Surrogate-model predictions

crystal; space group; system; theory; remark; transition level above valence band (0/-1) [eV]
monoclinic HfO2; P21/c; Nb_Hf substitutional defect paired with an extra Cr atom between lattice sites at nearest-neighbour distance; estimated HSE06; shallow levels aren't counted; 4.44